Neural-network predictions for real and hypothetical materials (not first-principles results):

When RaNpSnI2O11 (space group P2) is calculated with ML-HSE06 hybrid DFT, the estimated Eg is 3.22 eV.
When monoclinic Ag3VCl2F6 (space group C2/m, monoclinic) is calculated with ML-HSE06 hybrid DFT, the estimated Eg is 1.31 eV.
We ran ML-HSE06 hybrid DFT on rhombohedral CaGeSe2 (space group R3m, rhombohedral) and found that its estimated Eg is 1.48 eV.
We ran ML-HSE06 hybrid DFT on tetragonal CsMg4SbAs2 (space group P4/mmm, tetragonal) and found that its estimated Eg is 1.47 eV.